Surrogate-model predictions

[ML-estimated DFT-HSE06] CuAu-I ordered InGaAs2 in P-4m2, Y on Ga's site next to interstitial In, an ordered alloy: pairing energy ((Y_Ga–In_i)⁺¹ formed from Y_Ga⁰ + In_i⁺¹, energy cost of separating the pair) = 0.26 eV